Ba10Po2Ge3O20 (space group C2/m), at 300 K by ML-DFT (r2SCAN) → k_L (no isotope scattering) 0.8 W m⁻¹ K⁻¹
Ba2Au2O5 (space group Ima2) by ML-DFT (r2SCAN) → direction-averaged phonon thermal conductivity of the isotopically pure crystal at 300 K from the Boltzmann transport equation with r2SCAN 3.2 W m⁻¹ K⁻¹
Ba6SeS5 (space group C2/m), at 300 K by ML-r2SCAN+rVV10 → k_L (no isotope scattering) 5 W m⁻¹ K⁻¹
Tb3Sc3BeHgS11 (space group P-3) by ML-r2SCAN+rVV10 → direction-averaged phonon thermal conductivity of the isotopically pure crystal at 300 K from the Boltzmann transport equation with r2SCAN 1.4 W m⁻¹ K⁻¹
Ga2SbAs (space group I-42d), temperature: 300 by ML-DFT (r2SCAN) → direction-averaged phonon thermal conductivity of the isotopically pure crystal at 300 K from the Boltzmann transport equation with r2SCAN 23 W m⁻¹ K⁻¹
Ca2TiSe4 (space group Pbam), temperature: 300 by ML-DFT (r2SCAN) → direction-averaged phonon thermal conductivity of the isotopically pure crystal at 300 K from the Boltzmann transport equation with r2SCAN 1.3 W m⁻¹ K⁻¹
bismuth niobate (BiNbO4) (space group C2/c), at 300 K by ML-DFT (r2SCAN) → k_L (no isotope scattering) 2.2 W m⁻¹ K⁻¹
Be4TeS7 (space group F-43m) by ML-DFT (r2SCAN) → direction-averaged phonon thermal conductivity of the isotopically pure crystal at 300 K from the Boltzmann transport equation with r2SCAN 20 W m⁻¹ K⁻¹
TlYTe2 (space group C2/m), at 300 K by ML-r2SCAN+rVV10 → k_L (no isotope scattering) 1.0 W m⁻¹ K⁻¹
Rb3Tl3S2O4 (space group C2), at 300 K by ML-DFT (r2SCAN) → k_L (no isotope scattering) 0.5 W m⁻¹ K⁻¹
Sc2SnO5 (space group Cmcm), at 300 K by ML-DFT (r2SCAN) → k_L (no isotope scattering) 13 W m⁻¹ K⁻¹
CdTe (space group Pm-3n), temperature: 300 by ML-DFT (r2SCAN) → direction-averaged phonon thermal conductivity of the isotopically pure crystal at 300 K from the Boltzmann transport equation with r2SCAN 1.4 W m⁻¹ K⁻¹